Estimates for ideal, clean interfaces

Y(0001) on top of TiSi-terminated Ti5Si3(0001) by surrogate r²SCAN+rVV10 (remark: this method has passed no lab check, and failed one on pairs that react) => W_sep 2.87 J/m2
Pm-3m NbIr3(111) on Pm-3m VTc(100) by surrogate r²SCAN+rVV10 => W_sep 5.35 J/m2
tetragonal Ca4As2O(001) deposited on cubic PbTiO3(100) by surrogate r²SCAN+rVV10 => W_sep 1.1 J/m2
trirutile MgSb2O6(001) deposited on trigonal ZrSe2(0001) by surrogate r²SCAN+rVV10 => W_sep 0.35 J/m2
trigonal CaMg2N2(10-11) deposited on monoclinic MgWO4(010) by surrogate r²SCAN+rVV10 => W_sep 0.88 J/m2
TiAl(101) on top of Al-terminated Nb2AlC(0001) by surrogate r²SCAN+rVV10 (remark: this method has passed no lab check, and failed one on pairs that react) => W_sep 3.31 J/m2
P63/mmc Er(10-10) on P21/m MoTe2(001) by surrogate r²SCAN+rVV10 => W_sep 1.92 J/m2
CoAl(110) on top of LaAlO3(11−20) by surrogate r²SCAN+rVV10 (remark: this method failed a lab check: a work of adhesion's change between two substrates) => W_sep 1.33 J/m2
pyrite-type PdAs2(100) deposited on tetragonal FeGa3(001) by surrogate r²SCAN+rVV10 (remark: this method failed a lab check: work of separation) => W_sep 2.1 J/m2
Fd-3m LaPt2(111) on Pm-3m SrTiO3(100) by surrogate r²SCAN+rVV10 (remark: this method failed a lab check: work of separation) => W_sep 1.94 J/m2
rhombohedral Pt3Te4(0001) deposited on B3 BeTe(110) by surrogate r²SCAN+rVV10 (remark: this method failed a lab check: work of separation) => W_sep 0.24 J/m2
Fm-3m HoAs(100) on Fd-3m C(100) by surrogate r²SCAN+rVV10 (remark: this method failed a lab check: work of separation) => W_sep 2.35 J/m2
P63/m Nb3Te4(10-10) on Pnma GdGaO3(001) by surrogate r²SCAN+rVV10 (remark: this method failed a lab check: work of separation) => W_sep 1.25 J/m2
I4/mmm WSi2(101) on P4/mmm TaRu(101) by surrogate r²SCAN+rVV10 => W_sep 4.43 J/m2
cubic MgAg(100) deposited on Cu3Au-type HfIr3(110) by surrogate r²SCAN+rVV10 => W_sep 3.72 J/m2
R-3m HgIn(01-12) on Pm-3m ScAl3(111) by surrogate r²SCAN+rVV10 => W_sep 1.66 J/m2
L12 ThRh3(100) deposited on orthorhombic In4Se3(010) by surrogate r²SCAN+rVV10 (remark: this method failed a lab check: work of separation) => W_sep 2.37 J/m2
orthorhombic Pd3B(001) deposited on cubic ScNiBi(110) by surrogate r²SCAN+rVV10 (remark: this method failed a lab check: work of separation) => W_sep 2.57 J/m2
hexagonal Ru(10-11) deposited on hexagonal Mg(10-10) by surrogate r²SCAN+rVV10 => W_sep 3.05 J/m2
cubic ScS(100) deposited on trigonal Tm2O2S(0001) by surrogate r²SCAN+rVV10 (remark: this method failed a lab check: work of separation) => W_sep 1.65 J/m2
Pm-3m MgAg(100) on R-3m RbPrSe2(10-11) by surrogate r²SCAN+rVV10 (remark: this method failed a lab check: work of separation) => W_sep 0.51 J/m2
F-43m CdSe(100) on Ibam Na3AgO2(110) by surrogate r²SCAN+rVV10 => W_sep 1.05 J/m2
cubic TiW(110) [bcc (110)] deposited on cubic InAs(100) by surrogate r²SCAN+rVV10 (remark: this method failed a lab check: work of separation) => W_sep 2.75 J/m2
tetragonal BaNb4O6(001) deposited on D03-ordered Fe3Al(100) by surrogate r²SCAN+rVV10 => W_sep 2.98 J/m2